Crystal	Space group	Theory	Electronic polarizability [Å³ per formula unit]
MgTe₄O₁₂	P1, no. 1	ML-r2SCAN+U and HSE06	27.0
BeSi₂HgP₄	C2/m, no. 12	ML-r²SCAN	27.6
antimony selenide iodide	Pnma, no. 62	ML-HSE06	16.5
BiAgW₂O₈	C2/m, no. 12	ML-HSE06	21.7
Sc₂ZrS₅	Pnma, no. 62	ML-r²SCAN	26.9
CaGa₂TiO₆	R3, no. 146	ML-r²SCAN	13.7
Ba₂CaTe₃	Immm, no. 71	ML-r2SCAN and r2SCAN+rVV10	34.1
BeSnAs₂	I4̄2d, no. 122	ML-r²SCAN	16.5
CaZn₃O₅	Cmcm, no. 63	ML-r2SCAN+U and HSE06	12.5
Th3Ni3Bi4	I-43d	ML-r²SCAN	50.8
Ba₄Ru₂O₉	P2₁/c, no. 14	ML-HSE06	32.3
MgMnSn₂O₅	P1̄, no. 2	ML-r2SCAN+U and HSE06	16.2
Ba₂SrCaRu₂O₁₂	I4̄, no. 82	ML-HSE06	32.6
Mg2SnO4	Imma	ML-HSE06	8.2
Ca4SiGe3O12	I4cm	ML-HSE06	24.2
Ca₄Mg₃Ni₉Se₂S₁₄	P1̄, no. 2	ML-r2SCAN and r2SCAN+rVV10	78
BaCaBi3SbS2O8	R3	ML-HSE06	40.8
InSc₂AlO₆	C2/c, no. 15	ML-r²SCAN	13.7
germanium carbide	P3m1, no. 156	ML-HSE06	3.95
Cd5V3O12F	P63/m	ML-HSE06	32.3
Y₅Lu₃Ni₂O₁₄	Pm, no. 6	ML-HSE06	37.2
aluminium monosulfide	Pnma, no. 62	ML-r²SCAN	6.49
TlCsMnO₂	Cccm, no. 66	ML-r2SCAN+U and HSE06	14.7
FeV(As₂O₇)₂	P1, no. 1	ML-HSE06	30.7